Surrogate-model predictions

ML-r2SCAN+rVV10 run on P-3m1 TiSe2(0001) on Imma BaAg2(011) finished: work of separation = 1.17 J/m²
ML-r2SCAN+rVV10 run on Pd(111)–Ta3N5(011) interface (remark: this method failed its lab check) finished: work of separation = 1.83 J/m²
ML-r2SCAN+rVV10 run on Pbcn FeAl3Si2(001) on Fd-3m Si(100) (remark: this method failed a lab check: work of separation) finished: work of separation = 2.28 J/m²
ML-r2SCAN+rVV10 run on IrGe(011) (Pnma)/InSe(0001) (P6_3/mmc) stack (remark: this method failed a lab check: work of separation) finished: work of separation = 0.5 J/m²
ML-r2SCAN+rVV10 run on Na(110) on Mo2C(101) (ζ-Fe2N structure) (remark: this method has passed no lab check, and failed one on pairs that react) finished: work of separation = 1.42 J/m²
ML-r2SCAN+rVV10 run on LaCuO3(01-12) (R-3c)/CuAu3(100) (Pm-3m) stack finished: work of separation = 2.71 J/m²
ML-r2SCAN+rVV10 run on P-6m2 NbN(10-10) on Pnma SrZrO3(001) (remark: this method failed a lab check: work of separation) finished: work of separation = 1.26 J/m²
ML-r2SCAN+rVV10 run on P4/mmm TaRu(101) on P42/mnm CrO2(110) finished: work of separation = 3.88 J/m²
ML-r2SCAN+rVV10 run on Pr2O2Te(101) (I4/mmm)/GdNbO4(010) (C2/c) stack finished: work of separation = 0.71 J/m²
ML-r2SCAN+rVV10 run on Os(0001) (P6_3/mmc)/WC(11-20) (P-6m2) stack finished: work of separation = 5.1 J/m²
ML-r2SCAN+rVV10 run on Fm-3m Ni(100) on F-43m GaAs(110) (remark: this method failed a lab check: work of separation) finished: work of separation = 2.73 J/m²
ML-r2SCAN+rVV10 run on Cu3Au(111)–Ti-terminated Ti5Si3(10−11) interface (remark: this method has passed no lab check, and failed one on pairs that react) finished: work of separation = 3.3 J/m²
ML-r2SCAN+rVV10 run on NbSi2(10-10) (P6_222)/MnPt(001) (P4/mmm) stack finished: work of separation = 3.49 J/m²
ML-r2SCAN+rVV10 run on LaPb3(111) (Pm-3m)/Pd3P2S8(0001) (P-3m1) stack (remark: this method failed a lab check: work of separation) finished: work of separation = 0.37 J/m²
ML-r2SCAN+rVV10 run on BaAg5(10-10) (P6/mmm)/Ba3In2O6(001) (I4/mmm) stack (remark: this method failed a lab check: work of separation) finished: work of separation = 0.86 J/m²
ML-r2SCAN+rVV10 run on Fm-3m CoSi2(111) on Immm Na2PtO2(010) (remark: this method failed a lab check: work of separation) finished: work of separation = 1.41 J/m²